# Learned estimates of DFT results for known or invented materials

| Compound | Space group | Method | Remark | Result |
|---|---|---|---|---|
| Li3BP2O8 | P-1 | ML-r²SCAN | without LO-TO splitting | maximum zone-center phonon frequency (no LO-TO splitting) 1254 cm⁻¹ |
| Ba9Ge12O15C6N20 | P1 | ML-PBE0 | - | ΔHf -1.20 eV/atom |